Estimated by a model fitted to DFT

* I41/amd Sn(100) on P6/mmm ZrB2(10-11): ML-estimated r2SCAN+rVV10 work of separation 2.03 J/m²
* niobium-germanium(100) (Pm-3n)/tantalum arsenide (001) (I41md) interface: ML-estimated r2SCAN+rVV10 work of separation 4.31 J/m²
* cadmium(0001)/C40-structured vanadium disilicide (0001) interface: ML-estimated r2SCAN+rVV10 (remark: this method has passed no lab check, and failed one on pairs that react) work of separation 1.41 J/m²
* TiIr3(100) (Pm-3m)/ThNiSn(110) (F-43m) interface: ML-estimated r2SCAN+rVV10 (remark: this method failed a lab check: work of separation) work of separation 4.01 J/m²
* zinc tin phosphide (110) (I-42d)/BST50(100) (I4mm) [perovskite (110)] interface: ML-estimated r2SCAN+rVV10 work of separation 0.94 J/m²
* tin(100)/antifluorite-structured sodium oxide (111) interface: ML-estimated r2SCAN+rVV10 (remark: this method failed a lab check: a work of adhesion's change between two substrates) work of separation 0.43 J/m²
* Ti2AlC(0001) (P63/mmc)/Co2MnSi(111) (Fm-3m) interface: ML-estimated r2SCAN+rVV10 work of separation 4.76 J/m²
* LiTl(110) (Pm-3m)/lanthanum yttrium oxide (001) (Pnma) interface: ML-estimated r2SCAN+rVV10 (remark: this method failed a lab check: work of separation) work of separation 1.21 J/m²
* nickel monoboride (110) (Cmcm)/KSmS2(10-14) (R-3m) interface: ML-estimated r2SCAN+rVV10 (remark: this method failed a lab check: work of separation) work of separation 1.35 J/m²
* silicon carbide (111)A (F-43m)/KPrO2(0001) (R-3m) interface: ML-estimated r2SCAN+rVV10 work of separation 0.66 J/m²
* TmAu(111) (Pm-3m)/Bi2Te2S(0001) (R-3m) interface: ML-estimated r2SCAN+rVV10 (remark: this method failed a lab check: work of separation) work of separation 1.7 J/m²
* P63/mmc Er(0001) on C2/m CoGe(001): ML-estimated r2SCAN+rVV10 work of separation 4.11 J/m²
* titanium nitride (001)/silicon carbide (10−10) (4H type) interface: ML-estimated r2SCAN+rVV10 (remark: this method failed its lab check) work of separation 2.23 J/m²
* iridium(100) (Fm-3m)/silicon disulfide (010) (Ibam) interface: ML-estimated r2SCAN+rVV10 (remark: this method failed a lab check: work of separation) work of separation 2.4 J/m²
* PaAs2(001) (P4/nmm)/zirconium silicon sulfide (001) (P4/nmm) interface: ML-estimated r2SCAN+rVV10 work of separation 0.44 J/m²
* TaNi2(110) (I4/mmm)/nickel nitride (0001) (P6322) interface: ML-estimated r2SCAN+rVV10 work of separation 5.31 J/m²
* I4/mmm In(110) on I-4 Ni3P(101): ML-estimated r2SCAN+rVV10 work of separation 2.37 J/m²
* niobium arsenide (001) (I41md)/yttrium hexaboride (110) (Pm-3m) interface: ML-estimated r2SCAN+rVV10 work of separation 3.83 J/m²
* Cu3Au(100) (Pm-3m)/Ta4AlC3(0001) (P63/mmc) interface: ML-estimated r2SCAN+rVV10 work of separation 4.48 J/m²
* tantalum(100) (Im-3m)/rubidium sulfide (110) (Fm-3m) interface: ML-estimated r2SCAN+rVV10 (remark: this method failed a lab check: work of separation) work of separation 0.87 J/m²
* R-3 MgTiO3(10-14) on I-42m NiSi3P4(102): ML-estimated r2SCAN+rVV10 work of separation 0.97 J/m²
* iridium oxide (110) (P42/mnm)/barium titanate (100) (P4mm) interface: ML-estimated r2SCAN+rVV10 (remark: this method failed a lab check: work of separation) work of separation 2.25 J/m²
* vanadium monoboride (010) (Cmcm)/PtSn2(110) (Fm-3m) interface: ML-estimated r2SCAN+rVV10 work of separation 3.04 J/m²
* Bi2Te2S(0001) (R-3m)/InSiTe3(0001) (P-31m) interface: ML-estimated r2SCAN+rVV10 work of separation 0.32 J/m²